Neural-network predictions for real and hypothetical materials (not simulated directly).

Formula  Space group  Theory  Result
MgAl3  P4/mmm  ML-DFT (r2SCAN)  B0 72 GPa
Sr16Bi16Se3S21O16  P2  ML-hybrid DFT (HSE06)  estimated Eg 1.55 eV